Estimates for ideal, clean interfaces

CdZnTe2(112) [zincblende (110)] on ZnSnSb2(110) by estimated r2SCAN+rVV10 -> work of separation (WoS) 1.01 J/m^2
TaC(001) covered by Li(110) by estimated r2SCAN+rVV10 (remark: this method has passed no lab check, and failed one on pairs that react) -> interfacial cleavage energy 1.79 J/m^2
Cr(110) on LaInO3(100) (orthorhombic perovskite structure) by estimated r2SCAN+rVV10 (remark: this method failed a lab check: a work of adhesion's change between two substrates) -> interfacial cleavage energy 2.83 J/m^2
P6/mmm YB2(10-11) on P-4m2 AlInAs2(100) [zincblende (110)] by estimated r2SCAN+rVV10 (remark: this method failed a lab check: work of separation) -> work of separation (WoS) 1.66 J/m^2
LaRh2(111) on B6O(0001) by estimated r2SCAN+rVV10 (remark: this method failed a lab check: work of separation) -> work of separation (WoS) 4 J/m^2
AlP(100) on La3TaO7(100) by estimated r2SCAN+rVV10 -> work of separation (WoS) 2.02 J/m^2
ZrW2(111) on InSb(111)A by estimated r2SCAN+rVV10 (remark: this method failed a lab check: work of separation) -> work of separation (WoS) 3.21 J/m^2
SrMg2As2(0001) on MgB4(100) by estimated r2SCAN+rVV10 -> work of separation (WoS) 1.18 J/m^2
Ti3AlC(110) on Zr3AlN(001) by estimated r2SCAN+rVV10 -> work of separation (WoS) 3.68 J/m^2
Pt(111) on RbNdSe2(10-11) by estimated r2SCAN+rVV10 (remark: this method failed a lab check: work of separation) -> work of separation (WoS) 1.19 J/m^2
RbTmS2(10-14) on LaYO3(100) by estimated r2SCAN+rVV10 -> work of separation (WoS) 1 J/m^2
Im-3m Cs(110) on I4/mcm Hf2Si(211) by estimated r2SCAN+rVV10 -> work of separation (WoS) 0.74 J/m^2
V2AlC(0001) on YZn(100) by estimated r2SCAN+rVV10 -> work of separation (WoS) 3.72 J/m^2
ZrSi2(001) covered by Ru(0001) by estimated r2SCAN+rVV10 (remark: this method has passed no lab check, and failed one on pairs that react) -> interfacial cleavage energy 4.27 J/m^2